Values estimated by a neural network for possibly hypothetical materials:

| crystal | symmetry | functional | result |
|---|---|---|---|
| BaLiVB4O10 | C2221 | ML-HSE06 | static dielectric constant 6.8 |
| Ga4Si8SbTe6Se18S3 | Cmc21, #36 | ML-r²SCAN+rVV10 | shear modulus 11.0 GPa |